# Machine-learning estimates for known or invented materials (not calculations)

We ran ML-DFT-r2SCAN on Mg7Si4Ir2Pb2 (space group Pm) and found that its bulk modulus is 72 GPa. We ran ML-r²SCAN+rVV10 on HfO2–P2O5–TiO2 glass (49.1 mol% HfO2, 22.7 mol% P2O5, 28.2 mol% TiO2) (remark: a learned potential made the glass) and found that its formation energy is -3.2 eV/atom.